Machine-learning estimates, not calculations

With surrogate r2SCAN+rVV10, we obtain for HoTl (110) [Pm-3m] on Si2N2O (110) [Cmc21] (remark: this method failed a lab check: work of separation) a work per unit area to separate the interface into two free surfaces of 2.25 J m-2.
Calculations on Fm-3m K2Te(111) on Pnma BaCu2Se2(001) with surrogate r2SCAN+rVV10 yield a work per unit area to separate the interface into two free surfaces of 0.6 J m-2.
With surrogate r2SCAN+rVV10, we obtain for V2O5 (001) [P21/m] on HfS2 (0001) [P-3m1] a work per unit area to separate the interface into two free surfaces of 0.22 J m-2.
With surrogate r2SCAN+rVV10, we obtain for ThRh3 (110) [Pm-3m] on ZnS (100) [F-43m] (remark: this method failed a lab check: work of separation) a work per unit area to separate the interface into two free surfaces of 2.24 J m-2.
Calculations on BaI2 (001) [Pnma] on RbHoO2 (0001) [R-3m] with surrogate r2SCAN+rVV10 yield a work per unit area to separate the interface into two free surfaces of 0.21 J m-2.
Calculations on K2PdCl6 (111) [Fm-3m] on BaTe (100) [Fm-3m] with surrogate r2SCAN+rVV10 yield a work per unit area to separate the interface into two free surfaces of 0.43 J m-2.
Calculations on Pnnm RuSb2(010) on Fm-3m HfO2(111) with surrogate r2SCAN+rVV10 yield a work per unit area to separate the interface into two free surfaces of 0.45 J m-2.
With surrogate r2SCAN+rVV10, we obtain for Zr3Te (110) [I-4] on NbIr3 (110) [Pm-3m] a work per unit area to separate the interface into two free surfaces of 6.18 J m-2.
Calculations on NbAs2 (10-1) [C2/m] on Ca2V2O7 (001) [P-1] with surrogate r2SCAN+rVV10 (remark: this method failed a lab check: work of separation) yield a work per unit area to separate the interface into two free surfaces of 0.45 J m-2.
Calculations on ScB2 (11-20) [P6/mmm] on ScPtSb (110) [F-43m] with surrogate r2SCAN+rVV10 (remark: this method failed a lab check: work of separation) yield a work per unit area to separate the interface into two free surfaces of 2.61 J m-2.
With surrogate r2SCAN+rVV10, we obtain for CuSe2 (101) [Pnnm] on YSi2 (001) [I41/amd] a work per unit area to separate the interface into two free surfaces of 1.77 J m-2.
Calculations on Cr3C (011) [Pnma] on TiGa3 (001) [I4/mmm] with surrogate r2SCAN+rVV10 yield a work per unit area to separate the interface into two free surfaces of 4.42 J m-2.
With surrogate r2SCAN+rVV10, we obtain for Pd (111) [Fm-3m] on GaN (111)A [F-43m] (remark: this method failed a lab check: work of separation) a work per unit area to separate the interface into two free surfaces of 3.76 J m-2.
Calculations on RuAl (110)/cuprite-type Cu2O (111) with surrogate r2SCAN+rVV10 (remark: this method failed a lab check: a work of adhesion's change between two substrates) yield a reversible work per unit area to separate the interface into two free surfaces of 2.47 J m-2.
With surrogate r2SCAN+rVV10, we obtain for CaS (100) [Fm-3m] on LiC (101) [Immm] a work per unit area to separate the interface into two free surfaces of 0.64 J m-2.
With surrogate r2SCAN+rVV10, we obtain for TaB2 (10-11) [P6/mmm] on Cu2SnTe3 (010) [Imm2] a work per unit area to separate the interface into two free surfaces of 1.3 J m-2.
With surrogate r2SCAN+rVV10, we obtain for C2/m Ni3Sn4(001) on P43212 Cu2S(101) (remark: this method failed a lab check: work of separation) a work per unit area to separate the interface into two free surfaces of 1.19 J m-2.
With surrogate r2SCAN+rVV10, we obtain for R3m Sb2TeSe2(0001) on R-3c Cr2O3(0001) a work per unit area to separate the interface into two free surfaces of 0.48 J m-2.
With surrogate r2SCAN+rVV10, we obtain for R-3m MgCN2(01-12) on Cmc21 Si2N2O(110) a work per unit area to separate the interface into two free surfaces of 1.34 J m-2.
Calculations on TiW (111) [Fd-3m] [bcc (111)] on AlP (110) [F-43m] with surrogate r2SCAN+rVV10 (remark: this method failed a lab check: work of separation) yield a work per unit area to separate the interface into two free surfaces of 3.14 J m-2.
Calculations on MgB2 (0001) [P6/mmm] on La2O2S (0001) [P-3m1] with surrogate r2SCAN+rVV10 (remark: this method failed a lab check: work of separation) yield a work per unit area to separate the interface into two free surfaces of 1.39 J m-2.
Calculations on Ru (10-10) [P63/mmc] on Si3Ge (110) [P-4m2] [diamond structure (100)] with surrogate r2SCAN+rVV10 (remark: this method failed a lab check: work of separation) yield a work per unit area to separate the interface into two free surfaces of 4.22 J m-2.
With surrogate r2SCAN+rVV10, we obtain for TaGe2 (0001) [P6222] on ZnCr2O4 (100) [Fd-3m] (remark: this method failed a lab check: work of separation) a work per unit area to separate the interface into two free surfaces of 2.23 J m-2.
Calculations on Fm-3m Rb2PtCl6(111) on I-42m Zr3GeO8(001) with surrogate r2SCAN+rVV10 yield a work per unit area to separate the interface into two free surfaces of 0.28 J m-2.